Estimated by a model fitted to DFT

We ran estimated r2SCAN on Cu_int, q = 0 in monoclinic ZrO2 and found that its migration energy is 1.77 eV.

When vacancy-assisted diffusion of substitutional vanadium on Si sites in SiC (space group F4̄3m, cubic) (3C, doubly positive) is calculated with ML-estimated HSE06 hybrid DFT, the migration barrier is 6.2 eV.

When diffusing C interstitials carrying total charge -2 in GaAs (space group F-43m) (zinc-blende) is calculated with ML-predicted r2SCAN, the energy barrier for diffusion (excluding formation) is 0.97 eV.

When the Se_O–V_O complex, q = 0 in polar orthorhombic HfO2 is calculated with ML-HSE06, the kinetic barrier to long-range diffusion is 3.04 eV.

When the Br interstitial in the -1 charge state in hexagonal La2O3 is calculated with ML-estimated r2SCAN, the energy barrier for diffusion (excluding formation) is 1 eV.

We ran surrogate r2SCAN on Ni_C bound to a nearest-neighbour C vacancy in TaC (space group Fm-3m) (rock-salt) and found that its migration energy is 3.9 eV.

When La hopping via vacancies in CdTe (space group F-43m) (zinc-blende, on Cd's site, paired with a vacancy of Cd, charge -1) is calculated with surrogate HSE06, the rate-limiting migration barrier is 1.51 eV.

We ran surrogate r2SCAN on B interstitial, q = +3 in Y2O3 (space group Ia-3) (bixbyite) and found that its migration enthalpy is 2 eV.

When the -1 state of diffusing P interstitials in BeO (wurtzite) is calculated with ML-predicted r2SCAN, the diffusion barrier is 1.52 eV.

When Ge on interstitial sites in charge state +2 in In2O3 (bixbyite) is calculated with ML-r2SCAN, the energy barrier for diffusion (excluding formation) is 1.39 eV.

When interstitial Mo diffusion in BAs (space group F-43m) (zinc-blende, charge +2) is calculated with ML-predicted r2SCAN, the kinetic barrier to long-range diffusion is 2.47 eV.

When As migration by the interstitial mechanism in SrTiO3 (space group I4/mcm) (tetragonal, charge +3) is calculated with surrogate HSE06, the migration barrier is 1.15 eV.

We ran surrogate r2SCAN on vacancy-mediated P_Zr (V_Zr partner) in ZrN (space group Fm-3m) (rock-salt) and found that its migration enthalpy is 2.73 eV.

When Se substituting Si and migrating via a Si vacancy carrying total charge +2 in Si (diamond-cubic) is calculated with estimated r2SCAN, the rate-limiting migration barrier is 1.98 eV.

When Re on interstitial sites in the +2 charge state in garnet Y3Al5O12 is calculated with estimated r2SCAN, the long-range migration barrier is 1.47 eV.

When the -1 state of I in interstitial configuration in AlN (space group P63mc) (wurtzite) is calculated with ML-estimated r2SCAN, the rate-limiting migration barrier is 1.42 eV.